| formula | symmetry | theory | remark | highest Γ-point phonon frequency [cm^-1] |
|---|---|---|---|---|
| double perovskite La₂CuRhO₆ | - | ML-DFT-r2SCAN | without LO-TO splitting | 587 |
| Ge2SeTe | P-4m2 | ML-DFT-r2SCAN | without LO-TO splitting | 181 |
| Mg3CaSbO6 | R-3c | ML-PBEsol+U | without LO-TO splitting | 643 |
| Os1 Pa1 Sb3 | Pbcm | ML-DFT-r2SCAN | without LO-TO splitting | 210 |
| CsBa4Be3H15 | P-62m | ML-DFT-r2SCAN | without LO-TO splitting | 1789 |
| Mg2Hf5O12 | P1 | ML-DFT-r2SCAN | without LO-TO splitting | 755 |
| Ba3 Co2 O9 W1 | P1 | ML-r2SCAN+U | without LO-TO splitting | 804 |
| Br12 Fe7 N8 Y7 | P6̄m2 | ML-DFT-r2SCAN | without LO-TO splitting | 841 |
| KC3O3 | Fddd | ML-r2SCANh | without LO-TO splitting | 1735 |
| Bi5 Hf10 La3 Ti3 | R3̄m | ML-r2SCAN+rVV10 | without LO-TO splitting | 215 |
| Sb1 Se1 Ta4 | P4mm | ML-DFT-r2SCAN | without LO-TO splitting | 218 |
| Ba2 Se3 Zn1 | Pnma | ML-r2SCAN+rVV10 | without LO-TO splitting | 216 |
| cubic antiperovskite Na₃OI | - | ML-r2SCAN+U+rVV10 | without LO-TO splitting | 343 |
| Ba2 Mo1 O12 Ta2 Ti1 | P3 | ML-DFT-HSE06 | without LO-TO splitting | 857 |
| Na3SbO | Cmc21 | ML-DFT-r2SCAN | without LO-TO splitting | 554 |
| ordered Ba₀.₂₅Sr₀.₂₅Ca₀.₅Te | Imma | ML-r2SCAN+rVV10 | without LO-TO splitting | 183 |